Q: What does ML-r2SCAN+rVV10 give for amorphous In41W34Co25 oxide (remark: a learned potential made the glass)?
A: The Young's modulus is 69 GPa.

Task: estimate the ML-DFT (r2SCAN) result for Ba2Sr3La4In27Cu3 (P3m1).
Answer: bulk modulus 48.1 GPa

Q: What does ML-r2SCAN on a learned potential's paths give for S migration by the interstitial mechanism in B2S3 (R-3c) (path: the easiest)?
A: The migration barrier is 0.62 eV.

Task: estimate the ML-DFT (r2SCAN) result for Nb5Mn3 (C2/m).
Answer: bulk modulus 161 GPa

Task: estimate the ML-r2SCANh result for HgZn2Si3As6 (C2).
Answer: estimated band gap 1.68 eV

Task: estimate the ML-RPBE result for the (1 2 1) Ba2NbSi2 surface (Ibam).
Answer: adsorption energy of H by RPBE -0.43 eV

Task: estimate the ML-r2SCAN+rVV10 with HSE06 band edges result for the wurtz-stannite Cu2MgSiSe4(110)/cubic BaO(100) heterointerface.
Answer: valence offset (film less substrate) 0.41 eV

Task: estimate the ML-DFT (r2SCAN) result for GdPd2 (Fd-3m).
Answer: formation energy -0.81 eV per atom

Q: What does ML-r2SCAN with HSE06's shift give for Hf0.62Ta0.22La0.16O2.03 glass (remark: a learned potential made the glass; this method failed a lab check)?
A: The estimated Tauc gap is 5.09 eV.

Q: What does ML-DFT (r2SCAN) give for the (10-10) ScPdGa surface (P63/mmc)?
A: The surface energy is 1.70 J/m².

Task: estimate the ML-DFT (r2SCAN) result for HfO2 with a Co3Nb overlayer (remark: a learned potential made the glass; this method failed a lab check).
Answer: effective work function 4.08 eV

Task: estimate the ML-r2SCAN+rVV10 result for amorphous Ge23Se37Te40 (remark: a learned potential made the glass).
Answer: Young's modulus 16.7 GPa